Estimated by a model fitted to DFT

Pna21 ZnSiN2(010) on Pbca HfO2(010) by estimated r2SCAN+rVV10 -> work of separation (WoS) 4.1 J/m²
Pm3̄m TiIr₃(100)/I4̄2d CuGaS₂(110) junction by estimated r2SCAN+rVV10 (remark: this method failed a lab check: work of separation) -> work of separation (WoS) 2.6 J/m²
Fm3̄m Pt(111)/Pm3̄m Ti₃AlN(100) junction by estimated r2SCAN+rVV10 -> work of separation (WoS) 5.1 J/m²
Amm2 BaTiO3(010) on P42/mnm Bi2MgO6(100) by estimated r2SCAN+rVV10 -> work of separation (WoS) 1.6 J/m²
Cmcm SrSn(010)/Fm3̄m Pd(100) junction by estimated r2SCAN+rVV10 -> work of separation (WoS) 2.4 J/m²
Pm3̄m TmAu(110)/Cmcm CrB(010) junction by estimated r2SCAN+rVV10 -> work of separation (WoS) 3.4 J/m²
I4̄2d AgGaTe₂(101)/Fm3̄m Xe(111) junction by estimated r2SCAN+rVV10 -> work of separation (WoS) 0.2 J/m²
Fm3̄m Cu(111)/C2/m AlNbO₄(110) junction by estimated r2SCAN+rVV10 (remark: this method failed a lab check: work of separation) -> work of separation (WoS) 0.9 J/m²
Pnnm InS(010) on Cmc21 Cs2S3(110) by estimated r2SCAN+rVV10 -> work of separation (WoS) 0.3 J/m²
P4/nmm CuMnAs(100)/F4̄3m GaP(100) junction by estimated r2SCAN+rVV10 (remark: this method failed a lab check: work of separation) -> work of separation (WoS) 1.8 J/m²
Cmcm TiSi2(021) on P63/mmc Pm(0001) by estimated r2SCAN+rVV10 -> work of separation (WoS) 2.8 J/m²
Fd3̄m MgAl₂O₄(110)/F4̄3m GaP(110) junction by estimated r2SCAN+rVV10 -> work of separation (WoS) 1.1 J/m²